ML-DFT (r2SCAN) predicts that Au1 Ca24 Mg34 Pd2 Pt2 in P-42m has a predicted band gap of 0.0 eV.
ML-r2SCAN+rVV10 predicts that Ag3 Ba1 Sn2 in C2/m has a predicted band gap of 0.0 eV.